Machine-learning estimates for known or invented materials:

crystal, space group, theory, remark, result
praseodymium yttrium telluride (PrYTe₃), "Pnma, No. 62", ML-r2SCAN+rVV10 shifted to the HSE06 gap, 4f levels left out, estimated offset of the absorption onset above the band gap 0.731 eV
intermetallic Ca₃Pd₇Al₂, "R3̄m, No. 166", ML-r²SCAN, -, perceptual lightness L* 81.5
Li2TeBr6, P21/c, ML-r2SCAN+rVV10, -, DOS effective mass md* of the conduction band 2.65 mₑ
magnesium metastannate (MgSnO₃), "Pnma, No. 62", ML-r²SCAN, -, Debye temperature θD from the average phonon frequency 712 K
intermetallic Fe₅Sn₃Pd₅Pb₃, "Cm, No. 8", ML-r²SCAN, -, reflectance at 633 nm 59.8 %
Zr₃Hf₃SbO, "Amm2, No. 38", ML-r²SCAN, -, estimated band gap including spin-orbit coupling 0.00 eV
MgCs₂At₄, "I4/mmm, No. 139", ML-r2SCAN+rVV10, -, hole effective mass in the ab plane 1.30 mₑ
MnCr2Sn3Te8Ru, Cm, ML-r2SCAN+rVV10, -, unscreened plasma energy of the conduction electrons 1.48 eV
HfZr3In2C2, P3m1, ML-r²SCAN, -, interconnect figure of merit ρλ 21.9 ×10⁻¹⁶ Ω m²
Sc6CoAu5, Cmmm, ML-r²SCAN, -, second-order elastic constant C66 37.2 GPa
Mg₂Ge₃Bi₄, "I4/mmm, No. 139", ML-r2SCAN+rVV10, -, interband imaginary permittivity ε″ at 2 eV 24.2
InIBr₄, "C2/c, No. 15", ML-HSE06, -, estimated band gap including spin-orbit coupling 2.76 eV
calcium iron nitride (CaFe₃N), "Pm3̄m, No. 221", ML-r²SCAN, -, FM stabilisation energy against the most favourable competing order -15 meV per magnetic atom
yttrium nickel copper antimonide (Y₂NiCu₃Sb₄), "P4̄m2, No. 115", ML-r²SCAN, -, estimated band gap including spin-orbit coupling 0.00 eV
La₂Be₄SnSb₂WO₁₆, "Pc, No. 7", ML-r²SCAN, -, energy of the next conduction band above the lowest one 0.05 eV
Hf3MgIr8, P3m1, ML-r²SCAN, -, interband imaginary permittivity ε″ at 0.75 eV 64
junction between Al₀.₅Ga₀.₅As₀.₉₃₇₅Sb₀.₀₆₂₅ and AlAs₁₋ₓSbₓ (x = 0.875) grown on AlP(001), -, ML-HSE06+SOC, -, estimated band gap of the first layer 1.58 eV
yttrium niobium cobalt antimonide (YNbCo₂Sb₂), "P4̄m2, No. 115", ML-r2SCAN+rVV10 and r2SCAN, -, IR intensity of the most intense mode 1353 km/mol
intermetallic YRuCu₁₁, "C2/m, No. 12", ML-r²SCAN, -, ε″(633 nm) 21.7
TmOCl, P4/nmm, ML-r2SCAN+rVV10 and r2SCAN, -, IR intensity of the most intense mode 982 km/mol
VZn7Co7Ag14SbO32, Pmma, ML-r2SCAN+U, -, elastic modulus (E) 120 GPa
scandium indium oxide (ScIn₃O₃), "I4₁32, No. 214", ML-r²SCAN, -, calculated density 5.93 g/cc
sodium calcium vanadium oxide (NaCaVO₄), "Cmcm, No. 63", ML-r²SCAN, -, birefringence δ 0.059
intermetallic YCuGa, "P6₃/mmc, No. 194", ML-r²SCAN, -, saturation magnetic polarisation Js 0.049 T
B2Te3, P21/c, ML-r2SCAN+rVV10, -, specific heat capacity at constant volume cV (T = 298 K) 0.249 kJ/(kg K)
Rb2CuIrCl6, Fm-3m, ML-r2SCAN+SOC, -, conduction-band spin-splitting coefficient α 0.0000 eV Å
intermetallic Na₂CdBa, "F4̄3m, No. 216", ML-r²SCAN, -, second-order elastic constant C12 11 GPa
iridium zinc telluride (IrZn₃Te₈), "C2/m, No. 12", ML-r2SCAN+rVV10, -, formation energy E_f calculated with spin–orbit coupling (SOC) -0.19 eV per atom
magnesium iridium ruthenium carbide (MgIrRu₂C), "P4/mmm, No. 123", ML-r²SCAN, -, dip reflectivity R_dip 46.1 %
Sr₂ZnSiHgS₆, "Pm, No. 6", ML-r2SCAN+rVV10, -, formation energy E_f calculated with spin–orbit coupling (SOC) -1.36 eV per atom
PdAs2, Pa-3, ML-r²SCAN, -, dip reflectivity R_dip 55.3 %
rhodium platinum indium boride (Rh₄Pt₂In₂B), "I4/mmm, No. 139", ML-r²SCAN, -, localized surface plasmon resonance quality factor −ε1/ε2 at 633 nm 0.23